Estimated by a model fitted to DFT

Q: What does ML-estimated r²SCAN+rVV10 give for Fm-3m HoAs(100) on I4/mmm Ba2SnO4(001) (remark: this method failed a lab check: work of separation)?
A: The work of interfacial separation is 1.29 J/m².

Task: estimate the ML-estimated r²SCAN+rVV10 result for cubic ScS(100) deposited on hexagonal ThNi2(10-11).
Answer: work of interfacial separation 1.44 J/m²

Q: What does ML-estimated r²SCAN+rVV10 give for Pa-3 PdSb2(110) on P63/mmc CuS(0001)?
A: The work of interfacial separation is 1.2 J/m².

Task: estimate the ML-estimated r²SCAN+rVV10 result for Pm-3m TaIr3(100) on I-4 Cu2ZnSnS4(100) (remark: this method failed a lab check: work of separation).
Answer: work of interfacial separation 3.04 J/m²

Task: estimate the ML-estimated r²SCAN+rVV10 result for hexagonal NbB2(0001) deposited on cubic BeTe(111)B (remark: this method failed a lab check: work of separation).
Answer: work of interfacial separation 2.23 J/m²

Task: estimate the ML-estimated r²SCAN+rVV10 result for cubic Au(111) deposited on cubic Ac(111).
Answer: work of interfacial separation 2.77 J/m²

Q: What does ML-estimated r²SCAN+rVV10 give for Pm-3m VTc(111) on Fm-3m NbN(100)?
A: The work of interfacial separation is 3.19 J/m².

Task: estimate the ML-estimated r²SCAN+rVV10 result for cubic TiRu(100) deposited on orthorhombic V3B4(001).
Answer: work of interfacial separation 7.13 J/m²

Q: What does ML-estimated r²SCAN+rVV10 give for orthorhombic SrZrO3(101) deposited on tetragonal BaTiO3(100)?
A: The work of interfacial separation is 3.1 J/m².

Task: estimate the ML-estimated r²SCAN+rVV10 result for orthorhombic Ir2Si(010) deposited on cubic SrMnO3(110) (remark: this method failed a lab check: work of separation).
Answer: work of interfacial separation 2.21 J/m²

Q: What does ML-estimated r²SCAN+rVV10 give for P63/mmc Sr(0001) on P63/mmc Er(0001)?
A: The work of interfacial separation is 1.43 J/m².

Q: What does ML-estimated r²SCAN+rVV10 give for Pm-3m YbHg(100) on P4/mmm TiAlN2(110) [rock salt (100)]?
A: The work of interfacial separation is 1.23 J/m².